# Predictions of a model fitted to DFT for possibly hypothetical materials

formula	space group	system	theory	remark	result
cubic LiCl(100)/cubic Ga2O3(100) heterostructure	-	-	ML-r2SCAN+rVV10 with HSE06 band edges	-	valence-band offset (LiCl minus Ga2O3) 0.36 eV
amorphous Hf60Mg25Si15 oxide	-	-	ML-r2SCAN with HSE06's shift	a learned potential made the glass; this method failed a lab check	predicted E_Tauc 5.72 eV
GaAlN2	No. 156	Si on the Ga site (Si_Ga)	ML-r2SCAN with HSE06 band edges	further charges may be stable	(+1/0) CTL above the VBM 4.18 eV
DyLa	No. 187	-	ML-r²SCAN	-	formation energy per atom 0.02 eV/atom
Hf3ZrRh4	No. 166	-	ML-r²SCAN	-	plasma frequency 4.81 eV
K2PbHgBr2Cl4	No. 14	-	ML-r2SCAN+rVV10	-	G-modulus 8.1 GPa
Sc2PtS4	No. 12	N on the S site (N_S)	ML-r2SCAN+rVV10 with HSE06 band edges	further charges may be stable	(0/-1) CTL above the VBM 0.17 eV
Ca4InSn25	Cmmm	-	ML-r²SCAN	-	formation energy per atom -0.11 eV/atom
AuGa2AsTe2	No. 119	-	ML-DD-RSH-CAM with spin-orbit coupling	-	predicted electronic band gap 0.43 eV
NiW5	No. 12	-	ML-r²SCAN	-	predicted electronic band gap 0.00 eV
La3Sn7/CdSe(10-10) stack	-	-	ML-r²SCAN	-	interfacial energy σ -0.75 J/m²
a-SiO2/CeO_x/a-HfO2	-	-	ML-r²SCAN	a learned potential made the glass; this method failed a lab check; the HfO2 is largely crystalline	Vt shift -0.486 V
Pt5InTe	P4/mmm	-	ML-r²SCAN	-	plasma frequency 3.55 eV
Ti6Ni7Ga16	No. 225	-	ML-r²SCAN	-	bulk modulus K 143 GPa
SrAg3GaSe4	No. 111	-	ML-r²SCAN	-	formation energy per atom -0.75 eV/atom
ML WSe2 covered by a-HfO2	-	-	ML-r2SCAN with hybrid band edges, after melting in r2SCAN	this method failed a lab check	electron barrier height 1.53 eV
(0 0 1)-oriented LiSc2Au3 surface	No. 123	-	ML-r²SCAN	-	work function φ 2.94 eV
Sr4CoNbO8	No. 65	evaluated at temperature T = 300 K	ML-r2SCAN+U	-	lattice thermal conductivity κl in the absence of isotopic disorder 6.6 W m-1 K-1
MgFe5Al9	No. 79	-	ML-r²SCAN	-	G-modulus 79 GPa
CsRbAu2	No. 166	missing Cs atom (v_Cs)	ML-DD-RSH-CAM	further charges may be stable	(+1/0) CTL above the VBM 0.44 eV
C8H13NO3S	C2	-	ML-r2SCAN+rVV10	-	formation energy per atom -0.30 eV/atom
Ta5Si3 on AlN(10-10)	-	-	ML-r²SCAN	-	interfacial energy σ 2.68 J/m²
Ni2As2O7	No. 12	-	ML-r2SCAN+U	-	hole effective mass mh* 5.8 m_e
Mo(110)/O-ended delafossite-structured PtCoO2(0001) interface	-	-	ML-r2SCAN+rVV10	this method failed a lab check	interfacial work of separation 4.52 J/m²
amorphous Al0.43B0.31Si0.18Ba0.08O0.62N0.62	-	-	ML-r²SCAN	a learned potential made the glass	zero-frequency dielectric constant 8.3
BaO	No. 194	Cs interstitial (Cs_i)	an ML model of the study of a defect (r2SCAN, against HSE06's band edges)	further charges may be stable	E_form (mid-gap Fermi level, growth conditions favoring the defect) 3.91 eV
Cu2InGaS4	No. 82	-	ML-r²SCAN	-	electron effective mass 0.153 m_e
CuAl2AsS2	No. 119	missing Cu atom (v_Cu)	ML-HSE06	further charges may be stable	(0/-1) CTL above the VBM 0.16 eV
Ba2La3B2As3S5	No. 9	-	ML-r2SCAN+D4	-	G-modulus 27.6 GPa
Ta5Mo4	No. 164	-	ML-r²SCAN	-	bulk modulus K 235 GPa
CaLaIn3S7	No. 4	-	ML-r²SCAN	-	static dielectric constant 14.2
amorphous Se93Si7	-	-	ML-r2SCAN with HSE06's shift	a learned potential made the glass; this method failed a lab check	predicted E_Tauc 1.53 eV